# A fitted model's guesses (not simulated directly)

When the Pt$_3$Sn/AlP (110) contact is calculated with ML-r2SCAN, the areal energy density of the interface is 0.0 J m-2.

When Nb$_2$BN(130) surface (space group Cmcm, orthorhombic) is calculated with ML-RPBE, the DFT-RPBE CO adsorption energy is -1.5 eV.

We ran ML-r2SCAN on GeSi$_2$As(0001) surface (space group P$\bar{3}$m1, trigonal) (from the bulk band edges) and found that its ionisation energy is 4.6 eV.

We ran ML-r2SCAN+rVV10 on Im-3m Ta(100) on P4mm BaTiO3(110), fit 2 (remark: this method failed a lab check) and found that its interface separation energy is 2.2 J m-2.

We ran ML-r2SCAN on Lu$_2$Ge$_6$Pb$_9$Se$_{18}$S$_3$ (space group P1, triclinic) (evaluated at temperature T = 300 K) and found that its lattice contribution to thermal conductivity in the isotopically pure limit is 0.4 W/m-K.

We ran ML-r2SCAN on SbNi$_5$Pt$_{42}$ (space group C2/m, monoclinic) and found that its formation energy per atom is 0.0 eV per atom.

When the (001) surface of Tl4WO5 (space group P4/n) (from the bulk band edges) is calculated with ML-r2SCAN, the ionisation energy is 5.0 eV.

We ran ML-r2SCAN on GaYU (space group P6$_3$mc, hexagonal) and found that its compression modulus is 64 GPa.